{"compound": "Sc4InMg3", "space_group": "P4/mmm", "method": "ML-r²SCAN", "formation energy [eV per atom]": -0.20}
{"compound": "Ba2Nb4Al4B2C", "space_group": "P21/m", "method": "ML-r²SCAN", "formation energy [eV per atom]": -0.38}
{"compound": "Mg2GaSn3", "space_group": "P4/mmm", "method": "ML-r²SCAN", "formation energy [eV per atom]": 0.04}
{"compound": "La2Mg4Sc2Cr2Ni9Ag", "space_group": "Cmm2", "method": "ML-r²SCAN", "formation energy [eV per atom]": -0.21}
{"compound": "Rb2Ta3N6H", "space_group": "P63/mcm", "method": "ML-r2SCAN+rVV10", "formation energy [eV per atom]": -1.00}
{"compound": "La5Ge3", "space_group": "P63/mcm", "method": "ML-DFT-LDA", "formation energy [eV per atom]": -0.77}
{"compound": "Ga3SnN", "space_group": "Pm-3m", "method": "ML-r²SCAN", "formation energy [eV per atom]": 0.11}
{"compound": "V2MnFe3Si2", "space_group": "R3m", "method": "ML-r²SCAN", "formation energy [eV per atom]": -0.34}
{"compound": "CaCrCuRh5", "space_group": "P21", "method": "ML-r²SCAN", "formation energy [eV per atom]": -0.14}
{"compound": "La4NiZr2N7", "space_group": "Immm", "method": "ML-r²SCAN", "formation energy [eV per atom]": -1.49}
{"compound": "C10H17CuN4O5", "space_group": "P21", "method": "ML-r2SCAN+rVV10", "formation energy [eV per atom]": -0.36}
{"compound": "ScCuB4Ir2Rh2", "space_group": "C2", "method": "ML-r²SCAN", "formation energy [eV per atom]": -0.51}